Estimates for ideal, clean interfaces

## CoAl(110) bonded to lithium niobate-type LiTaO3(10−10)
surrogate r2SCAN+rVV10 results
remark: this method failed a lab check: a work of adhesion's change between two substrates
work of separation: 1.3 J/m²

## P63/m Nb3S4(10-10) on P63/mcm Hf5Ge3(10-10)
surrogate r2SCAN+rVV10 results
work of separation: 2.4 J/m²

## Fm-3m Au(100)/I4/mmm Gd2BiO2(103) junction
surrogate r2SCAN+rVV10 results
work of separation: 1.5 J/m²

## P4/mmm BaNb7O9(001)/Pm-3m RbAu(100) junction
surrogate r2SCAN+rVV10 results
remark: this method failed a lab check: work of separation
work of separation: 0.8 J/m²

## Pnnm PtGe2(010)/Fm-3m Yb(111) junction
surrogate r2SCAN+rVV10 results
work of separation: 2.4 J/m²

## R-3m Al4C3(0001)/Fm-3m NaBr(100) junction
surrogate r2SCAN+rVV10 results
work of separation: 0.3 J/m²

## AgMg(110) on Ti2N(111) (anti-rutile structure)
surrogate r2SCAN+rVV10 results
remark: this method has passed no lab check, and failed one on pairs that react
work of separation: 2.1 J/m²

## Fm-3m CoSi2(110) on Im-3m V(100)
surrogate r2SCAN+rVV10 results
work of separation: 4 J/m²

## Pnma GeS(100) on F-43m ZnSe(110)
surrogate r2SCAN+rVV10 results
work of separation: 0.3 J/m²

## Fd-3m LaRu2(111) on R-3m GeSb2Te4(0001)
surrogate r2SCAN+rVV10 results
remark: this method failed a lab check: work of separation
work of separation: 1.6 J/m²

## Fm-3m Pt(100)/Pnma ZrGe(010) junction
surrogate r2SCAN+rVV10 results
work of separation: 4.6 J/m²

## I4/mcm TiSb2(101) on Pmmn Cu3Ge(100)
surrogate r2SCAN+rVV10 results
work of separation: 1.8 J/m²

## Pmn21 AgCd2GaS4(010) on Pnma LaAsTe(101)
surrogate r2SCAN+rVV10 results
work of separation: 0.8 J/m²

## Pnma Ru4Si3(010) on P6/mmm CoSn(10-10)
surrogate r2SCAN+rVV10 results
work of separation: 3.2 J/m²

## Fm-3m NaI(100)/I4/mmm SrO2(001) junction
surrogate r2SCAN+rVV10 results
work of separation: 0.3 J/m²

## Cr(110) on MgWO4(−111) (wolframite structure)
surrogate r2SCAN+rVV10 results
remark: this method failed a lab check: a work of adhesion's change between two substrates
work of separation: 1.9 J/m²

## Fm-3m Pt(111)/Pm-3n Nb3Sn(100) junction
surrogate r2SCAN+rVV10 results
work of separation: 5 J/m²

## C2/m TiO(20-1)/Fm-3m PbS(100) junction
surrogate r2SCAN+rVV10 results
remark: this method failed a lab check: work of separation
work of separation: 1.5 J/m²

## Pm-3m TiIr3(100) on C2/c Li3TaO4(001)
surrogate r2SCAN+rVV10 results
remark: this method failed a lab check: work of separation
work of separation: 1.6 J/m²

## Fm-3m Rh(111)/Pm-3m NbRh3(100) junction
surrogate r2SCAN+rVV10 results
work of separation: 5.5 J/m²

## Im-3m W(100)/Fm-3m Au(110) junction
surrogate r2SCAN+rVV10 results
work of separation: 3.9 J/m²

## P-6m2 NbN(10-10) on P42/nmc HfO2(100)
surrogate r2SCAN+rVV10 results
remark: this method failed a lab check: work of separation
work of separation: 1.4 J/m²

## Im-3m Na(100)/P-4m2 InGaAs2(112) [zincblende (110)] junction
surrogate r2SCAN+rVV10 results
remark: this method failed a lab check: work of separation
work of separation: 1 J/m²

## P21/m ZrTe3(001)/P63/mmc Tc(0001) junction
surrogate r2SCAN+rVV10 results
work of separation: 1.8 J/m²